Estimates for ideal, clean interfaces

We ran ML-estimated r²SCAN+rVV10 on Bi(0001)/NbB(010) (remark: this method has passed no lab check, and failed one on pairs that react) and found that its interfacial work of separation is 1.67 J/m2.
We ran ML-estimated r²SCAN+rVV10 on Pm-3m YAg(110) on Pm-3n V3Sb(110) and found that its interfacial work of separation is 3.26 J/m2.
When P63/mmc Hf(0001) on R-3m MgB9N(0001) is calculated with ML-estimated r²SCAN+rVV10 (remark: this method failed a lab check: work of separation), the interfacial work of separation is 3.77 J/m2.
When hexagonal ZnO(11-20) on a cubic KMgH3(110) substrate is calculated with ML-estimated r²SCAN+rVV10, the interfacial work of separation is 1.35 J/m2.
We ran ML-estimated r²SCAN+rVV10 on Ce(111)/graphite-type C(0001) (remark: this method failed its lab check) and found that its interfacial work of separation is 0.6 J/m2.
When cubic Cu(111) on a cubic LaSb(100) substrate is calculated with ML-estimated r²SCAN+rVV10, the interfacial work of separation is 1.74 J/m2.
When cubic ScPt(110) on a cubic HfRu(100) substrate is calculated with ML-estimated r²SCAN+rVV10, the interfacial work of separation is 3.99 J/m2.
We ran ML-estimated r²SCAN+rVV10 on P63/mmc RhTe(10-11) on P-6m2 MoP(10-11) and found that its interfacial work of separation is 2.62 J/m2.
We ran ML-estimated r²SCAN+rVV10 on cubic ErMg(100) on a hexagonal ZnO(10-10) substrate (remark: this method failed a lab check: work of separation) and found that its interfacial work of separation is 2.97 J/m2.
When cubic ZrRh3(110) on an orthorhombic LaRh(010) substrate is calculated with ML-estimated r²SCAN+rVV10, the interfacial work of separation is 3.32 J/m2.
We ran ML-estimated r²SCAN+rVV10 on P-3m1 Ag2F(01-11) on F-43m GaAs(110) (remark: this method failed a lab check: work of separation) and found that its interfacial work of separation is 1.03 J/m2.
We ran ML-estimated r²SCAN+rVV10 on orthorhombic NiSi(111) on a rhombohedral PdCoO2(0001) substrate and found that its interfacial work of separation is 5.28 J/m2.
We ran ML-estimated r²SCAN+rVV10 on hexagonal Zr(10-10) on an orthorhombic ZrPtGe(001) substrate and found that its interfacial work of separation is 3.87 J/m2.
When Ca(001)/LiYF4(101) is calculated with ML-estimated r²SCAN+rVV10 (remark: this method failed a lab check: a work of adhesion's change between two substrates), the interfacial work of separation is 0.61 J/m2.
We ran ML-estimated r²SCAN+rVV10 on cubic Ca(110) on a tetragonal NaMgAs(101) substrate (remark: this method failed a lab check: work of separation) and found that its interfacial work of separation is 1 J/m2.
We ran ML-estimated r²SCAN+rVV10 on R-3m LiPb(11-20) on Fd-3m Si(100) (remark: this method failed a lab check: work of separation) and found that its interfacial work of separation is 1.46 J/m2.
We ran ML-estimated r²SCAN+rVV10 on orthorhombic SrCaSi(001) on a hexagonal BaAgSb(0001) substrate and found that its interfacial work of separation is 1.16 J/m2.
We ran ML-estimated r²SCAN+rVV10 on cubic CoSi2(111) on a trigonal HfTe2(0001) substrate and found that its interfacial work of separation is 0.51 J/m2.
We ran ML-estimated r²SCAN+rVV10 on rhombohedral NaN3(01-12) on a cubic InAs(110) substrate and found that its interfacial work of separation is 0.27 J/m2.
We ran ML-estimated r²SCAN+rVV10 on orthorhombic TiGe2(010) on a cubic Li(110) substrate and found that its interfacial work of separation is 1.64 J/m2.
When orthorhombic Ru2Si(010) on a cubic Ba3SnO(110) substrate is calculated with ML-estimated r²SCAN+rVV10, the interfacial work of separation is 1.38 J/m2.
When rhombohedral SrUO4(01-12) on a triclinic Bi4O7(010) substrate is calculated with ML-estimated r²SCAN+rVV10, the interfacial work of separation is 0.57 J/m2.
When P6/mmm YCo5(10-10) on P-3m1 MgBr2(0001) is calculated with ML-estimated r²SCAN+rVV10 (remark: this method failed a lab check: work of separation), the interfacial work of separation is 0.41 J/m2.
We ran ML-estimated r²SCAN+rVV10 on P4/mmm CoPt(001) on Fm-3m Fe3Al(100) and found that its interfacial work of separation is 4.99 J/m2.